{"formula": "Td-MoTe2–monolayer WSe2 interface", "xc": "ML-r2SCAN+rVV10 with HSE06 band edges", "remark": "this method failed a lab check", "electron barrier [eV]": 1.21}
{"formula": "Sc(0001)–monolayer phosphorene interface", "xc": "ML-r2SCAN+rVV10 with HSE06 band edges", "remark": "this method failed a lab check", "electron barrier [eV]": 0.79}
{"formula": "TiC(100)–monolayer BiOBr interface", "xc": "ML-r2SCAN+rVV10 with HSE06 band edges", "remark": "this method failed a lab check", "electron barrier [eV]": -0.20}
{"formula": "AuAl2(111)–monolayer BiOBr interface", "xc": "ML-r2SCAN+rVV10 with HSE06 band edges", "remark": "this method failed a lab check", "electron barrier [eV]": -0.49}
{"formula": "Cd(10-10)–monolayer HfSe2 interface", "xc": "ML-r2SCAN+rVV10 with HSE06 band edges", "remark": "this method failed a lab check", "electron barrier [eV]": 0.20}
{"formula": "HfTe2–monolayer PdS2 interface", "xc": "ML-r2SCAN+rVV10 with HSE06 band edges", "remark": "this method failed a lab check", "electron barrier [eV]": 0.87}
{"formula": "RuAl(110)–monolayer HfS2 interface", "xc": "ML-r2SCAN+rVV10 with HSE06 band edges", "remark": "this method failed a lab check", "electron barrier [eV]": 0.46}
{"formula": "ZrTe2–monolayer BiOI interface", "xc": "ML-r2SCAN+rVV10 with HSE06 band edges", "remark": "this method failed a lab check", "electron barrier [eV]": 0.18}
{"formula": "monolayer antimonene on Nb2CS2", "xc": "ML-r2SCAN+rVV10 with HSE06 band edges", "remark": "this method failed a lab check", "electron barrier [eV]": 1.59}
{"formula": "NbSe2–monolayer MoSSe (S side down) interface", "xc": "ML-r2SCAN+rVV10 with HSE06 band edges", "remark": "this method failed a lab check", "electron barrier [eV]": 1.18}
{"formula": "Cu(110)–monolayer MoS2 interface", "xc": "ML-r2SCAN+rVV10 with HSE06 band edges", "remark": "this method failed a lab check", "electron barrier [eV]": 0.49}
{"formula": "VTe2–monolayer SnS interface", "xc": "ML-r2SCAN+rVV10 with HSE06 band edges", "remark": "this method failed a lab check", "electron barrier [eV]": 1.61}